Estimated by a model fitted to DFT

4H-SiC, B occupying one C site as a nearest neighbour of Mg at a site normally held by Si | surrogate HSE06 (remark: shallow levels aren't counted) | (-2/-3) level measured from the valence band maximum: 2.98 eV
beta-Ga2O3 (C2/m), N_i defect next to In occupying one Ga site | surrogate HSE06 (remark: shallow levels aren't counted) | transition level above valence band (0/-1): 2.76 eV
HfO2 (Pca21), Fe at a Hf site paired with interstitial Hf | surrogate HSE06 (remark: shallow levels aren't counted) | transition level above valence band (+4/+3): 0.52 eV